Calculated results with some random noise added

Ge-I, P-on-Ge substitution in the first coordination shell of Al on the Ge sublattice by approximate HSE06 -> equilibrium binding energy at mid-gap 1.02 eV
ZrSiO4 [I41/amd], vacancy of O next to a vacancy of Zr by approximate HSE06 -> binding energy (attraction positive) for v_O(+2) + v_Zr(-2) → v_O–v_Zr(0) 2.72 eV
MgO [Fm-3m], complex of the H interstitial and one Li atom in place of a host Mg atom at nearest-neighbour separation by approximate HSE06 -> E_B (neutral) 6.91 eV
hexagonal La2O3 [P-3m1], N_O substitution next to Zr on the La site by approximate HSE06 (remark: a level of Zr_La(0) may be missing) -> binding energy (positive if they attract) (between neutral defects) 2.94 eV
diamond (C), complex of a magnesium atom occupying a carbon site and oxygen replacing a carbon atom by approximate HSE06 -> neutral complex dissociation energy 5.58 eV
monoclinic HfO2, nearest-neighbor pair of silicon on the hafnium site and magnesium replacing a hafnium atom by approximate HSE06 -> binding energy (positive if they attract) (Fermi level at mid-gap) 0.37 eV
α-Al2O3 [R-3c], vacancy on the Al site next to an O vacancy by approximate HSE06 (remark: the host may rearrange around v_Al–v_O(-3); v_Al can rearrange into a lower defect) -> pair binding energy (v_Al(-3) + v_O(0) → v_Al–v_O(-3)) -0.14 eV
HfSiO4 [I41/amd], nearest-neighbor pair of interstitial hydrogen and titanium in place of one hafnium atom by approximate HSE06 -> binding energy for E_F pinned at the conduction band's bottom -0.37 eV
β-Si3N4, nearest-neighbor pair of interstitial H and a Ge atom occupying a Si site by approximate HSE06 -> binding energy (attraction positive) for Ge_Si(0) + H_i(-1) → Ge_Si–H_i(-1) 0.28 eV
zinc-blende SiGe [F-43m], P on Si's site next to interstitial F, an ordered alloy by approximate HSE06 (remark: P_Si(+1) can rearrange into a lower defect; F_i can rearrange into a lower defect) -> fixed-charge binding energy for P_Si(+1) + F_i(-1) → P_Si–F_i(0) 0.18 eV
crystalline InGaZnO4, with Ga and Zn ordered in rows, Al substituting for Ga in the first coordination shell of a single Al atom replacing Ga by approximate HSE06 -> equilibrium binding energy at mid-gap -0.23 eV
HfZrO4 [Pc], Ta on Hf's site next to Y on Zr's site, an ordered alloy by approximate HSE06 -> stabilization energy of the pair in Ta_Hf(+1) + Y_Zr(-1) → Ta_Hf–Y_Zr(0) 0.44 eV
zinc-blende ZnTe, Al_Zn-Cl_Te pair by approximate HSE06 (remark: Al_Zn–Cl_Te(-2) can rearrange into a lower defect; the host may rearrange around Al_Zn–Cl_Te(-2); Al_Zn–Cl_Te can rearrange into a lower defect; the host may rearrange around Cl_Te(-1)) -> complex binding energy for total charge -2 0.81 eV
monoclinic ZrO2, Sr on Zr's site next to Ta on Zr's site by approximate HSE06 -> binding energy of the complex formed via Sr_Zr(-2) + Ta_Zr(+1) → Sr_Zr–Ta_Zr(-1) 0.48 eV
B4 ZnO, S occupying one O site and a single In atom replacing Zn on neighbouring sites by approximate HSE06 (remark: the host may rearrange around S_O(+2)) -> binding energy when E_F lies at the valence band's top -0.19 eV
Si-I, bismuth in place of one silicon atom next to interstitial nitrogen by approximate HSE06 -> binding energy (positive if they attract) (Bi_Si(+1) + N_i(+1) → Bi_Si–N_i(+2)) 0.27 eV